Values estimated by a neural network for materials that may not exist (not first-principles results)

| Compound | Symmetry | Case | Functional | Remark | Transition level above valence band (+1/0) [eV] |
|---|---|---|---|---|---|
| Y$_2$Mo$_4$O$_{15}$ | P2$_1$/c | H$_{\mathrm{i}}$ defect | ML-r2SCAN with HSE06 band edges | further charges may be stable | 3.64 |
| Cd5TeS4 | I-4m2 | Pr on Cd's site | ML-r2SCAN with HSE06 band edges | further charges may be stable; 4f levels left out | 1.32 |
| lithium metavanadate | Cm | Mo$_{\mathrm{V}}$ defect | ML-hybrid DFT (HSE06) | further charges may be stable | 3.18 |
| Y$_3$Cu$_3$Sb$_4$ | I$\bar{4}$3d | Sn$_{\mathrm{Sb}}$ defect | ML-r2SCAN with HSE06 band edges | further charges may be stable | 0.07 |